Estimates from a network trained on simulations for materials that may not exist (not calculations)

(121) TiSnAs surface [P2<sub>1</sub>, monoclinic]; ML-DFT-PBEsol; workfunction: 4.40 eV
(103) SrAl<sub>2</sub>Si<sub>2</sub> surface [I4/mmm, tetragonal]; ML-DFT-r2SCAN; workfunction: 3.76 eV